Estimates for ideal, clean interfaces

Task: estimate the estimated r2SCAN+rVV10 result for Pm-3m TiRe(100) on Pm-3m SrTiO3(100) (remark: this method failed a lab check: work of separation).
Answer: work of separation 2.42 J/m²

Task: estimate the estimated r2SCAN+rVV10 result for Ta (110) deposited on MgSiAs2 (110) (remark: this method failed a lab check: work of separation).
Answer: work of separation 2.66 J/m²